Estimates, from a fitted model

# ML-estimated band-gap energy [eV]; ML-estimated shear modulus [GPa]; ML-estimated incompressibility [GPa]
As2K3S8Tb, 2.24 9.8 19.0
Li1.98Zn0.02H6PtO6, 3.05 29.4 56
BiCl2NaO, 3.18 14.2 29.2
Cs2GeS3, 3.29 6.8 16.1
Cs3Bi0.38Ga1.62Br9 (space group P-3m1), 2.76 6.3 11.5
CuO0.82S0.18, 2.06 19.4 71
Sn0.6In0.4Bi2Te4 (space group R-3m, #166), 0.25 18.0 36.3
K3Mn2O7Sm, 1.84 43.8 80